Formula & Space group & Case & Functional & Work function [eV] \\
\hline
Ba8Rh3Au & R-3m & (01-12) surface & ML-r²SCAN & 2.21 \\
MnWVTi & F4̄3m, #216 & (110)-oriented surface & ML-r²SCAN & 4.58 \\
PbAg₁₃Hf₃CeBa₃ & Pmma, #51 & (001)-oriented surface & ML-r²SCAN & 2.42 \\
Pd₃As₂ & Cmcm, #63 & (001)-oriented surface & ML-r²SCAN & 4.80 \\
Ga₃ZnB₂As₆ & P4̄m2, #115 & (116)-oriented surface & ML-r²SCAN & 5.13 \\
Al₂Mg₄Ca & Cmmm, #65 & (151)-oriented surface & ML-r²SCAN & 3.63 \\
SmPa2N4 & Cmcm & (111) surface & ML-r²SCAN & 2.54 \\
Ni₁₂VTi₃ & P4/mmm, #123 & (211)-oriented surface & ML-r²SCAN & 4.67 \\
Sc6AgC3 & P21/m & (10-4) surface & ML-r²SCAN & 3.36 \\
CaAs₂N & C2/m, #12 & (100)-oriented surface & ML-r²SCAN & 3.82 \\
Ga₂Ni₅Ge & I4/mcm, #140 & (102)-oriented surface & ML-r²SCAN & 4.74 \\
Sc6Co2H & P21/c & (11-3) surface & ML-r²SCAN & 3.34 \\
Cr₂ScB₂ & I4/mmm, #139 & (103)-oriented surface & ML-r²SCAN & 4.09 \\
Mn6Al2B & Fm-3m & (111) surface & ML-r²SCAN & 4.51 \\
SnGaInTa₂Hf₃ & P2₁/m, #11 & (001)-oriented surface & ML-r²SCAN & 4.32 \\
ZrGeSi & I41/amd & (105) surface & ML-r²SCAN & 4.32 \\